Approximate values from a learned model for real and hypothetical materials (not calculations):

Formula	Functional	Remark	Result
trigonal lanthanum oxide (0001)/ferroelectric orthorhombic zirconia(100)	ML-r²SCAN+rVV10	this method failed a lab check	work of separation per unit area 2.16 J/m2
a-(ZnO)0.693(Ga2O3)0.203(Ta2O5)0.105	ML-r²SCAN+rVV10	a learned potential made the glass	formation energy per atom (E_form) -2.05 eV atom⁻¹